A fitted model's guesses for real and hypothetical materials (not first-principles results):

[ML-r2SCAN] monoclinic CaSeAg [P21/c], (11-1) surface: surface energy = 0.48 J m⁻²
[ML-r2SCAN+rVV10] Ba2Ga6O11 [Pnnm], (010) surface: surface energy = 1.39 J m⁻²
[ML-r2SCAN] rhombohedral Li4RaP2 [R-3m], (10-17) surface: surface energy = 0.57 J m⁻²
[ML-LDA] cubic CsGe [P-43n], (110) surface: surface energy = 0.28 J m⁻²
[ML-r2SCAN] filled skutterudite EuRu4P12, (301) surface: surface energy = 1.54 J m⁻²
[ML-r2SCAN+rVV10] Sr9HIr8 [I4/mmm], (001) surface: surface energy = 0.45 J m⁻²
[ML-r2SCAN+U+rVV10] orthorhombic Ra2MnPuO6 [Fmmm], (100) surface: surface energy = 1.06 J m⁻²
[ML-r2SCAN+rVV10] monoclinic Zr2Se3S3 [Pm], (100) surface: surface energy = 0.20 J m⁻²
[ML-r2SCAN] ZnMo6O12 [P4/n], (112) surface: surface energy = 1.18 J m⁻²
[ML-PBEsol] orthorhombic Tb2Pt3Ge5 [Ibam], (121) surface: surface energy = 1.06 J m⁻²
[ML-PBEsol] Al2Fe [I4/mmm], (116) surface: surface energy = 2.14 J m⁻²
[ML-r2SCAN] tetragonal Ca2Zr3Ru2SnTe [P4/nmm], (001) surface: surface energy = 0.29 J m⁻²